crystal & space group & functional & worst-axis resistivity scaling figure of merit ρ_0 × λ [×10⁻¹⁶ Ω m²] \\
\hline
ZnAgLaSi2 & I-4m2, #119 & ML-r²SCAN & 26.8 \\
Zn2NiCa & Cmcm, #63 & ML-r²SCAN & 22.5 \\
Ta5SeO5 & I4/mmm, #139 & ML-r²SCAN & 112 \\
IrTi3 & P2_1/m, #11 & ML-r²SCAN & 25.5 \\
Cu3Au2Zr2 & C2/m, #12 & ML-r²SCAN & 26.6 \\
PdNi3Th2HfAs4 & Pm, #6 & ML-r²SCAN & 135 \\
Sr3Ga4Si2 & C2/m & ML-r²SCAN & 45.2 \\
Rh12Fe2Zn6V3Mn & C2, #5 & ML-r²SCAN & 45.6 \\
SiCu2In & P6_3/mmc, #194 & ML-r²SCAN & 14.2 \\
Cu4Co5 & I4/mmm, #139 & ML-r²SCAN & 9.8 \\
WTaHf2C4 & P6_3/mmc, #194 & ML-r²SCAN & 20.2 \\
Zn2Ni7Mn3 & I4/mmm, #139 & ML-r²SCAN & 15.3 \\
BiRh3Ca2 & R-3m, #166 & ML-r²SCAN & 21.2 \\
BeGa5Mg & P4/mmm, #123 & ML-r²SCAN & 9.0 \\
TiMnBiTe2Mo3 & P4/mmm & ML-r2SCAN+rVV10 & 148 \\
PdRh2Te2 & Ibam & ML-r²SCAN & 33.7 \\